Estimated by a model fitted to DFT

- film of rhombohedral RbTbS2(10-14) on M'-type GdTaO4(001): surrogate r2SCAN+rVV10 work of separation 0.75 J/m²
- Pnnm PtGe2(101) on Pm-3m TmTl(111): surrogate r2SCAN+rVV10 work of separation 2.47 J/m²
- film of chalcopyrite-type ZnSnSb2(100) on cubic BaS(100): surrogate r2SCAN+rVV10 work of separation 0.29 J/m²
- Zn(0001) on TaC(001) (rock salt structure): surrogate r2SCAN+rVV10 (remark: this method has passed no lab check, and failed one on pairs that react) work of separation 1.44 J/m²
- film of orthorhombic HfSi(210) on orthorhombic K2S3(010): surrogate r2SCAN+rVV10 (remark: this method failed a lab check: work of separation) work of separation 1.87 J/m²
- film of B2 TbZn(110) on orthorhombic Ni2Si(100): surrogate r2SCAN+rVV10 work of separation 3.46 J/m²
- film of orthorhombic CrB(010) on cubic NaCl(100): surrogate r2SCAN+rVV10 (remark: this method failed a lab check: work of separation) work of separation 0.55 J/m²
- film of orthorhombic Sr2SnS4(100) on cubic ZrOS(110): surrogate r2SCAN+rVV10 work of separation 0.77 J/m²
- film of cubic Ir(100) on trigonal MgBr2(0001): surrogate r2SCAN+rVV10 (remark: this method failed a lab check: work of separation) work of separation 0.35 J/m²
- film of β-Co(110) on rhombohedral RbSmSe2(10-14): surrogate r2SCAN+rVV10 (remark: this method failed a lab check: work of separation) work of separation 1.37 J/m²
- film of cubic NdSe(100) on tetragonal BaNb4O6(001): surrogate r2SCAN+rVV10 work of separation 2.08 J/m²
- Fm-3m Ag(100) on Pm-3m SrZrO3(110): surrogate r2SCAN+rVV10 (remark: this method failed a lab check: work of separation) work of separation 0.86 J/m²
- film of tetragonal CoPt(001) on orthorhombic Mo2C(101): surrogate r2SCAN+rVV10 work of separation 4.44 J/m²
- film of fcc Cu(111) on tetragonal Ag4SiO4(101): surrogate r2SCAN+rVV10 (remark: this method failed a lab check: work of separation) work of separation 1.91 J/m²
- TiN(001) on CaMoO4(001) (scheelite type): surrogate r2SCAN+rVV10 (remark: this method failed a lab check: a work of adhesion's change between two substrates) work of separation 0.89 J/m²
- Pnma TiSi(210) on Pm-3m LiTl(100): surrogate r2SCAN+rVV10 work of separation 1.47 J/m²
- Ce(111) on KCl(110) (rock salt type): surrogate r2SCAN+rVV10 (remark: this method failed a lab check: a work of adhesion's change between two substrates) work of separation 0.6 J/m²
- film of hexagonal Cr2AlC(0001) on cubic Si(110): surrogate r2SCAN+rVV10 (remark: this method failed a lab check: work of separation) work of separation 4.14 J/m²
- film of hexagonal Ta4AlC3(0001) on full-Heusler Co2FeAl(111): surrogate r2SCAN+rVV10 work of separation 4.79 J/m²
- film of ε-Ni3N(11-21) on hexagonal WC(10-10): surrogate r2SCAN+rVV10 work of separation 4.12 J/m²
- film of tetragonal Sn(100) on wurtz-stannite AgCd2GaS4(100): surrogate r2SCAN+rVV10 (remark: this method failed a lab check: work of separation) work of separation 0.65 J/m²
- film of bcc Cs(110) on rhombohedral Sr2NI(11-20): surrogate r2SCAN+rVV10 (remark: this method failed a lab check: work of separation) work of separation 0.32 J/m²
- film of tetragonal CuAl2(110) on tetragonal SrCu2O2(101): surrogate r2SCAN+rVV10 (remark: this method failed a lab check: work of separation) work of separation 1.52 J/m²
- film of hexagonal Hf5Ge3(10-10) on orthorhombic Bi2S3(100): surrogate r2SCAN+rVV10 (remark: this method failed a lab check: work of separation) work of separation 2.6 J/m²
- film of orthorhombic ZrSi(001) on cubic MgAg(100): surrogate r2SCAN+rVV10 work of separation 2 J/m²
- film of γ-Ni(111) on trigonal HfS2(0001): surrogate r2SCAN+rVV10 (remark: this method failed a lab check: work of separation) work of separation 1.34 J/m²
- film of cubic BaSnO3(100) on cubic CoO(100): surrogate r2SCAN+rVV10 work of separation 2.73 J/m²
- Pnma Ni2Ge(001) on I-42d SiO2(110): surrogate r2SCAN+rVV10 (remark: this method failed a lab check: work of separation) work of separation 1.83 J/m²
- film of B1 ThSe(100) on hexagonal LaGa2(10-12): surrogate r2SCAN+rVV10 work of separation 1.57 J/m²
- film of CsCl-type ErMg(110) on cubic Si(110): surrogate r2SCAN+rVV10 (remark: this method failed a lab check: work of separation) work of separation 3.1 J/m²
- film of simple cubic Po(100) on rhombohedral PdCoO2(0001): surrogate r2SCAN+rVV10 work of separation 2.92 J/m²
- R-3 CaSnF6(01-12) on I-42d AgGaTe2(101): surrogate r2SCAN+rVV10 work of separation 0.29 J/m²